A fitted model's guesses (not first-principles results):

[ML-DFT-r2SCAN] Ru2Ti [Fmmm, no. 69]: real part of the dielectric function at 633 nm = 2.5
[ML-DFT-r2SCAN] Ti6MnFe17Ga8 [I4mm]: Young's modulus of elasticity = 193 GPa
[ML-DFT-r2SCAN] In2AuPt9 [P4/mmm, no. 123]: volume-normalized absorption cross section of a small nanosphere in water (700–1350 nm) = 3.77 μm²/μm³
[ML-DFT-r2SCAN] Sc2(WO3)2(WO4) [P21/c]: phonon zero-point energy EZP = 69.4 meV per atom